# Machine-learning estimates

[ML-HSE06+SOC] junction between AlSb and CdSe (substrate: GaSb(001)) (remark: this method failed a lab check): conduction band lineup (second layer measured from the first layer) = -1.28 eV
[ML-r2SCAN meta-GGA] Zr6Ti3Co3Ru2Rh4 in P4/mmm, Co and Rh on each other's sites, charge: 0: antisite pair formation energy (nearby sites) = -0.18 eV
[ML-r2SCAN meta-GGA] YPd3 on AlGaN2(0001): energy per unit interface area = 1.24 J/m2
[ML-r2SCAN meta-GGA] CaMg3Zn in P21/m: predicted bandgap = 0.00 eV
[ML-r²SCAN+rVV10] AsNa3OS3 in R3m: bulk modulus K = 29.2 GPa
[ML-r2SCAN meta-GGA] a-Si0.69Al0.31O1.14N0.47 (remark: a learned potential made the glass): ΔE_form = -2.34 eV/atom
[ML-HSE06 hybrid DFT] BNa2O3Rb in Pmmn, Be(B) (remark: further charges may be stable): (0/-1) thermodynamic transition level above the valence band edge = 1.50 eV
[ML-r2SCAN meta-GGA] Ca3Ru3Sn12Zn8 in P4mm, (111) surface plane: E_surf = 0.81 J/m2
[ML-r2SCAN meta-GGA] O5Sc2Ti in P21/c: bulk modulus K = 160 GPa
[ML-r2SCAN meta-GGA] Bi2Cs2O12V2W in C2/c, v(O)^×, under oxygen-rich conditions: formation energy E_f = 4.19 eV
[ML-r2SCAN meta-GGA] CuIn2PS4 in I-4: average lattice thermal conductivity κ_L at room temperature without isotope scattering (Boltzmann transport equation, r2SCAN) = 2.88 W/mK
[ML-r2SCAN meta-GGA] RhSnTe in P21/c, (100) surface plane, from the bulk band edges: ionization energy = 4.96 eV